Estimated by a model fitted to DFT

A complex of a vacant S site and a Mn atom at an interstitial site in tungstenite (WS2) in P63/mmc was studied in ML-estimated HSE06, where its pair binding energy for a Fermi level at mid-gap equals 1.94 eV.